# Predictions of a model fitted to DFT for materials that may not exist (not first-principles results)

ML-DFT-r2SCAN gives hexagonal HoRhSn (P-62m, hexagonal) a spectral reflectance R(λ) at 450 nm of 49.4 %. ML-DFT-r2SCAN predicts that orthorhombic LaNiCuY5 (Imm2, orthorhombic) has a spectral reflectance R(λ) at 450 nm of 52.6 %. ML-DFT-r2SCAN predicts that HfAl3Zn3InGa5 (F-43m) has a spectral reflectance R(λ) at 450 nm of 76.1 %. ML-DFT-r2SCAN gives LaAu8Zn4 (I4/mmm) a spectral reflectance R(λ) at 450 nm of 63.2 %. ML-DFT-r2SCAN gives tetragonal Co7AuSb2 (I4/mmm, tetragonal) a spectral reflectance R(λ) at 450 nm of 54.4 %. ML-DFT-r2SCAN predicts that VRhGe (P4/nmm) has a spectral reflectance R(λ) at 450 nm of 54.2 %. ML-DFT-r2SCAN predicts that orthorhombic Zn5Cu7NiAu7 (Immm, orthorhombic) has a spectral reflectance R(λ) at 450 nm of 57.4 %. ML-DFT-r2SCAN predicts that hexagonal Ta3Al4Fe9Ni8 (P-6m2, hexagonal) has a spectral reflectance R(λ) at 450 nm of 54.8 %.